Estimated by a model fitted to DFT

cubic TiTc(111) on tetragonal In(001) / ML-r²SCAN+rVV10 / work of separation 2.93 J/m2
cubic PbS(110) on cubic Ca3PN(110) / ML-r²SCAN+rVV10 / work of separation 1.02 J/m2
orthorhombic Hf3AlN(001) on hexagonal La(0001) / ML-r²SCAN+rVV10 / work of separation 2.36 J/m2
hexagonal WSe2(0001) on tetragonal ScPO4(100) / ML-r²SCAN+rVV10 / work of separation 0.32 J/m2
hexagonal Lu(10-10) on orthorhombic YGe3(021) / ML-r²SCAN+rVV10 / work of separation 2.74 J/m2
monoclinic Pt3Si(110) on rhombohedral LaAlO3(0001) / ML-r²SCAN+rVV10 (remark: this method failed a lab check: work of separation) / work of separation 1.46 J/m2
cubic PaIr3(100) on cubic PrPt2(111) / ML-r²SCAN+rVV10 / work of separation 4.48 J/m2
hexagonal Ti3AlC2(0001) on hexagonal Ru(10-10) / ML-r²SCAN+rVV10 / work of separation 5.53 J/m2